Estimates, from a fitted model

compound | ML-estimated highest phonon frequency [cm⁻¹]
Ti$_{3}$Gd$_{2}$Cs$_{2}$O$_{10}$ is 840
Rb2MgBr4 is 240
Fe$_{0.86}$Cr$_{1.14}$O$_{3}$ is 680
Ba2MnAg1.854Se1.98Bi0.02O2 is 400
Mn2Bi2Se5S is 250
Ni$_{9}$Ba$_{2}$O$_{14}$ is 660
Fe2NiS4 is 380
CuNa$_{2}$O$_{2}$ is 600
Pd$_{7}$HgS$_{5}$I is 380
CaNi$_{3}$P$_{3.9}$As$_{0.1}$O$_{14}$ is 1200
BiFe$_{3}$B$_{4}$O$_{12}$ is 1300
Br3 O6 W1 Y3 is 800
Ag$_{5}$CuO$_{8}$ is 620
FeNaBa$_{2}$O$_{6}$ is 720
KAl3Cd2Br14 is 410
LaBr$_{3}$O$_{9}$ (Cc, No. 9) is 860
Nd2MoN2 is 570
Pt$_{3}$Tl is 170
Sr2CaSO6 is 1000
NiO3Si is 1000
AgFePHO5 (P-1) is 2100
HfRbCsS$_{3}$ is 380
Ni$_{2}$InNbO$_{6}$ is 760
NbWF7 is 700
LaSeBr is 200
Tl2ZnCl4 is 260
FeYbZn$_{2}$O$_{5}$ is 690
Dy2SiTeO4 is 870
Si0.19Ge0.81 is 410
Sr2GdFeS5 is 380
MgCsAsO$_{4}$ is 930
H11C6NO7 is 3300